Predictions of a model fitted to DFT for possibly hypothetical materials (not first-principles results).

Task: estimate the ML-r2SCAN+rVV10 result for Cu(001) on VC(110) (rock salt structure) (remark: this method failed a lab check).
Answer: W_sep 3.6 J/m²

Task: estimate the ML-r2SCAN+rVV10 result for a Cd(0001)/MgF₂(100) stack (remark: this method failed a lab check).
Answer: W_sep 0.2 J/m²

Q: What does ML-r2SCAN+rVV10 give for a Ca(001)/Ga-ended Ti₂GaC(0001) stack (remark: this method failed a lab check)?
A: The W_sep is 1.8 J/m².

Task: estimate the ML-r2SCAN+rVV10 result for a Pt₃Sn(111)/YF₃(111) stack (remark: this method failed a lab check).
Answer: W_sep 0.6 J/m²

Q: What does ML-r2SCAN+rVV10 give for a Pt(001)/IrSi(011) stack (remark: this method failed a lab check)?
A: The W_sep is 4.1 J/m².

Q: What does ML-r2SCAN+rVV10 give for a Li(110)/Si-ended CoSi(111) stack (remark: this method failed a lab check)?
A: The W_sep is 2.5 J/m².

Q: What does ML-r2SCAN+rVV10 give for Ag(001) on TiO2-ended SrTiO3(001) (cubic perovskite structure) (remark: this method failed a lab check)?
A: The W_sep is 0.9 J/m².

Q: What does ML-r2SCAN+rVV10 give for Au(001) on Sn-ended Ti2SnC(0001) (211 MAX structure) (remark: this method failed a lab check)?
A: The W_sep is 2.2 J/m².